According to ML-r2SCAN, a (11-20) slab of LiB (lithium monoboride) [P-6m2] has an electron work function of 2.82 eV.